# Surrogate-model predictions for materials that may not exist (not calculations)

SiGe(110) covered by RbDyO2(0001) | ML-r2SCAN+rVV10 with HSE06 band edges (remark: 4f levels left out) | valence band offset Ev(film) − Ev(substrate): -0.6 eV
discandium carbide (0001) deposited on Cu2CdSiS4(110) | ML-r2SCAN+rVV10 (remark: this method failed a lab check) | interface separation energy: 2.2 J/m^2
ErTi2Fe9 in R-3m, (0001) surface | ML-DFT-r2SCAN | surface energy σ: 2.3 J/m^2
Ir2Si/CdZnTe2(001) contact | ML-DFT-r2SCAN | interfacial energy γ: 1.2 J/m^2